Estimates for ideal, clean interfaces

At the ML-predicted r2SCAN+rVV10 level, a Pb(110)/RuIn3(101) stack (remark: this method failed a lab check: work of separation) shows an ideal work of separation of 1.48 J/m².